1. Na6O(AsO4)Cl in #148: ML-r²SCAN bulk modulus 44.5 GPa
2. crystalline NbWC2 on a-Al2O3: ML-r²SCAN (remark: a learned potential made the glass) unrelaxed work of separation 1.10 J/m²